A fitted model's guesses for known or invented materials (not first-principles results).

## CaLi(100) slab (Pm-3m)
ML-DFT (r2SCAN) results
electron work function: 2.82 eV

## Tm2NiSi3 (P6/mmm)
ML-DFT (r2SCAN) results
bulk elastic modulus: 117 GPa

## KBr(100) grown on HoAs(100)
ML-r2SCAN+rVV10 results
remark: this method failed a lab check
work of separation: 0.44 J m⁻²

## Pd2TiO6 (P2/c), (100) surface
ML-r2SCAN+U results
ionization potential: 7.39 eV

## P6/mmm YB2(10-11) on Pbcn V2C(010)
ML-r2SCAN+rVV10 results
remark: this method failed a lab check
work of separation: 3.59 J m⁻²

## Hf4AlZn3In6Au (Pm)
ML-DFT (r2SCAN) results
intrinsic resistivity at 300 K: 24.1 micro-ohm cm

## Pd6Cu5Se (Immm)
ML-DFT (r2SCAN) results
shear modulus G: 41.0 GPa

## amorphous Cu71Zr17Si12
ML-DFT (r2SCAN) results
remark: a learned potential made the glass
E_form: -0.14 eV atom⁻¹

## Pb(111) on WSi-ended W5Si3(110) (W5Si3 structure)
ML-r2SCAN+rVV10 results
remark: this method failed a lab check
work of separation: 2.07 J m⁻²

## Sr0.5Pb0.5HfO3/BaSnO3 on Ba0.5Pb0.5TiO3(001)
an ML model of a dielectric-dependent hybrid + spin-orbit coupling results
remark: this method failed a lab check
valence band lineup (Sr0.5Pb0.5HfO3 measured from BaSnO3): 1.53 eV

## Pr2O2(O2) (C2/m), (110) facet, from the bulk band edges
ML-DFT (r2SCAN) results
remark: 4f levels left out
ionization potential: 4.81 eV

## KLi37Sb8S32 (Cmc21), (111) surface
ML-r2SCAN+rVV10 results
surface energy per unit area: 0.47 J m⁻²

## Mg3CdIn8Zr4N16 (I-4m2)
ML-r2SCANh results
predicted energy gap: 1.83 eV

## Na10Sm3Mn9CuAs9O47 (I41), at 300 K
ML-r2SCAN+U results
lattice contribution to thermal conductivity in the isotopically pure limit: 1.59 W m-1 K-1

## BaSiTe3 (P-1), neutral vacancy on the tellurium sublattice, Te-rich regime
ML-r2SCAN+rVV10 results
E_form: 1.20 eV

## amorphous Nb2O5-La2O3-ZrO2 (molar ratio 38.5:32.5:29.1)
ML-r2SCAN+rVV10 results
remark: a learned potential made the glass
density (d): 5.46 g/cc

## Sr2GeCO6(0001) slab (P-31c)
ML-BEEF-vdW, on RPBE's structures results
E_ads of OH (BEEF-vdW): 1.55 eV

## Mg3Pd16Rh3Au6 (Pbam), (110) surface
ML-DFT (r2SCAN) results
electron work function: 4.86 eV

## ScVO4 (scandium orthovanadate) (Cmcm), substitutional iron impurity at the scandium site
ML-DD-RSH-CAM results
remark: further charges may be stable
(+1/0) CTL above the VBM: 1.26 eV

## Er2SiO4S (R-3m)
ML-r2SCAN, quasi-harmonic to first order results
αV/3 at 300 K (r2SCAN): 7.8 10⁻⁶/K

## Sr6Mg3GaN7 (Cmmm), substitutional lanthanum impurity at the strontium site, under the most favorable growth conditions for the defect
ML-r2SCAN with HSE06 band edges results
remark: further charges may be stable
formation energy with the Fermi level at midgap: -0.28 eV

## W5Si3/GaN(000-1)
ML-DFT (r2SCAN) results
interface energy E_int: 1.86 J m⁻²

## Li3InV2O8 (C2/m)
ML-DFT (r2SCAN) results
mh*: 2.74 m0

## ordered Hg0.5Cd0.5Te (Pbcn)
ML-DFT (r2SCAN) results
shear modulus G: 7.8 GPa